Rough figures, taken from calculations and perturbed at random

* hexagonal La2O3, mobile interstitial Zr in the +2 charge state, unpaired electrons: 2: approximate HSE06 activation energy for migration (within the (0 0 1) plane) 1.72 eV
* Al2O3, interstitial Zr with charge +4, corundum: approximate HSE06 (remark: 2 of the search's elastic bands or relaxations gave no result, which could hide a lower path) migration barrier (in all three dimensions) 4.08 eV
* Ti, mobile interstitial N, hcp: approximate r2SCAN diffusion barrier (in all three dimensions) 2.21 eV